Surrogate-model predictions

We ran surrogate r2SCAN+rVV10 on a hexagonal NbSe2(0001)/orthorhombic ZrGe(010) stack and found that its work of separation per unit area is 1.48 J/m².